Sr2GaTeSe5 (space group Cmc21) / ML-r2SCAN+rVV10 / ε″ (interband, 1 eV) 2.12
BaAl2Cu5Bi2Pt16 (space group P-6m2) / ML-r²SCAN / ε″ (interband, 1 eV) 46.3
Y8Ti6Nb6Pd7Rh7 (space group Im-3m) / ML-r²SCAN / ε″ (interband, 1 eV) 42.5
MgBi2 (space group C2/m) / ML-r2SCAN+rVV10 / ε″ (interband, 1 eV) 35.3